ML estimates for materials that may not exist.

## Y4ThN5 (C2/m)
ML-r2SCAN results
states at Fermi level: 0.17 per eV per atom